Estimates for ideal, clean interfaces

At the surrogate r²SCAN+rVV10 level, AuSn4(001) [Ccce]/magnesium chloride (0001) [P-3m1] (remark: this method failed a lab check: work of separation) shows a W_sep of 0.18 J/m2.